Predictions of a model fitted to DFT for materials that may not exist (not calculations):

With ML-DFT (r2SCAN), we obtain for amorphous 70.9In2O3–29.1MgO (mol%) (remark: a learned potential made the glass) a static dielectric constant of 15.2.